FrICl6 [P-1] by ML-r2SCAN meta-GGA → non-SOC r2SCAN band gap 2.6 eV
Ba8Sb4OF2 [I4/mmm] by ML-r2SCAN+rVV10 → valence-band hole effective mass within the ab plane 0.28 m0